Machine-learning estimates, not calculations

Q: What does ML-predicted HSE06 give for the nearest-neighbour pair of the Bi-on-Si substitution and an interstitial Cl atom in 4H-SiC?
A: The binding energy of the 0 complex is 0.92 eV.

Task: estimate the surrogate HSE06 result for Mo occupying one Hf site with the La-on-Hf substitution as its nearest neighbour in polar orthorhombic HfO2 (remark: shallow levels aren't counted).
Answer: charge transition level (-3/-4) below the conduction band minimum 0.74 eV